ZnAl3O5 (space group C2/m) by ML-r²SCAN -> isotope-pure κph at T = 300 K, averaged over directions (BTE, r2SCAN) 12 W/(m K)